Rough figures, taken from calculations and perturbed at random

formula & space group & case & method & remark & result \\
\hline
monoclinic ZrO2 & - & one Ta atom in place of a host Zr atom paired with substitutional Ga on the Zr site at nearest-neighbour distance & approximate HSE06 & - & complex binding energy for total charge 0 0.15 eV \\
corundum (Al2O3) & - & C on O's site next to a vacancy of O & approximate HSE06 & the host may rearrange around C_O–v_O(-2) & binding energy of the complex formed via C_O(-2) + v_O(0) → C_O–v_O(-2) 0.79 eV \\
monoclinic HfO2 & - & O vacancy beside a Ca atom occupying a Hf site & approximate HSE06 & - & binding energy (positive if they attract) (Ca_Hf(-2) + v_O(+1) → Ca_Hf–v_O(-1)) 1.5 eV \\
rock-salt MgO & - & nearest-neighbour configuration of the V_O defect and substitutional N on the O site & approximate HSE06 & - & binding energy (positive if they attract) (N_O(-1) + v_O(+1) → N_O–v_O(0)) 0.62 eV \\
cassiterite (SnO2) & - & N at an O site beside N at an O site & approximate HSE06 & N_O(+5) can rearrange into a lower defect; N_O(+5) may not be converged; the host may rearrange around N_O(+5) & binding energy (Fermi level at the valence band's top) -1.57 eV \\
zinc-blende GaSb & F-43m & Zn_Ga substitutional defect paired with the Ga monovacancy at nearest-neighbour distance & approximate HSE06 & - & pair binding energy at total charge -4 -1.02 eV \\
zinc-blende BN & - & Be_B-Si_B complex & approximate HSE06 & - & binding energy with the Fermi level at the valence band's top 0.6 eV \\
cubic Sc2O3 & - & first-neighbour pair formed by Mg at a site normally held by Sc and an empty Sc lattice site & approximate HSE06 & - & association energy for Mg_Sc(-1) + v_Sc(0) → Mg_Sc–v_Sc(-1) 0.45 eV \\
SiGe, ordered as zinc blende (the real alloy is random) & - & nearest-neighbor pair of a vacancy on the Ge site and a Ge vacancy & approximate HSE06 & v_Ge–v_Ge(-1) can rearrange into a lower defect; v_Ge(0) can rearrange into a lower defect; v_Ge(-1) can rearrange into a lower defect & reaction energy gain for v_Ge(-1) + v_Ge(0) → v_Ge–v_Ge(-1) 1.41 eV \\
4H-SiC & P63mc & P in place of one Si atom next to an extra, interstitial H atom & approximate HSE06 & - & binding energy, neutral complex from neutral partners 2.9 eV \\
cubic Y2O3 & Ia-3 & H at an interstitial site and an extra H atom between lattice sites side by side & approximate HSE06 & - & equilibrium binding energy at mid-gap -0.65 eV \\
orthorhombic Si2N2O & - & complex of the V_Si defect and one H atom in an interstitial position at nearest-neighbour separation & approximate HSE06 & the host may rearrange around v_Si–H_i(+1); v_Si can rearrange into a lower defect & binding energy of the pair in charge state +1 2.08 eV \\